These calculated values have been blurred a little, so none is exact.

Here the pairing energy for neutral pair from neutral constituents (positive means attraction) for the complex formed by Cu on the Ga site and Si on the Ga site (Cu(Ga)–Si(Ga)) in GaAs is given by approximate HSE06 as about 1.39 eV.
Based on approximate HSE06, the metastable charge-state transition level (5+/4+) under the CBM for C on O's site next to interstitial Ga in β-Ga2O3 (C2/m) is estimated at 2.55 eV.
Approximate HSE06+SOC | the CdₓMg₁₋ₓSe (x = 0.375)/ZnₓMg₁₋ₓSe (x = 0.3125) heterojunction grown on InP(001) | CBM of Zn₀.₃₁₂₅Mg₀.₆₈₇₅Se relative to Cd₀.₃₇₅Mg₀.₆₂₅Se | 0.10 eV
Result for Al_Ge at the GaAs/Ge(110) heterointerface (1.46×10¹⁴/cm²), approximate r²SCAN level, relative energy when replacing Ge in the 4th Ge atomic layer (main interface site taken as zero): about 0.21 eV.
What does approximate r2SCAN+rVV10 with HSE06 band edges give for the CBM of HfSe₂ relative to PtTeSe of a bilayer with HfSe₂ on top of PtTeSe? about 0.03 eV.
If approximate r2SCAN (Ansatz, on VASP's structure, k points: 4) is used for the As-for-Si substitution at plane 4, site 1 (4-fold coordinated by Si) in a-Ti₀.₃₃Si₀.₆₇-on-Si contact sample 3, the resulting E_seg relative to the bulk is -0.47 eV.
Based on approximate r²SCAN, the migration barrier for 3D percolation for Mo migration by the interstitial mechanism in GaAs (F-43m, zinc-blende, charge 0) (remark: If the spin changes on the way, to 4 unpaired electrons, the barrier in r2SCAN could be as low as 1.26 eV; If the spin changes on the way, to 4 unpaired electrons, the barrier in HSE06 could be as low as 1.27 eV; If the spin changes on the way, to 2 unpaired electrons, the barrier in r2SCAN in the smaller cell could be as low as 1.69 eV) is estimated at about 1.6 eV.
Note on Be on B's site next to a vacancy of B in cubic BAs (F-43m): charge-state transition level (2-/3-) referenced to the VBM with approximate HSE06 is 2.13 eV.
Using approximate PBE0, we find that the pairing energy for C(O)•••••• + Mg(Zr)′′ ⇌ (C(O)–Mg(Zr))•••• (positive means attraction) for the complex formed by C on the O site and Mg on the Zr site (C(O)–Mg(Zr)) in monoclinic ZrO₂ (remark: C_O(+6) may not be converged) is about 3.67 eV.
Turning to MgCl2 on SnS2, the approximate r2SCAN+rVV10 with HSE06 band edges CBM of MgCl₂ relative to SnS₂ amounts to 3.23 eV.
The approximate r2SCAN+rVV10 with HSE06 band edges number for the VBM of MoS₂ relative to SnSe of rhombohedral MoS₂(0001) on SnSe(100) [Pnma] is -0.60 eV.
